Learned estimates of DFT results for real and hypothetical materials.

When the (10-11) surface of Ca2NiMoO6 (R3) is calculated with ML-r2SCAN+U+rVV10, the ionization energy is 5.31 eV.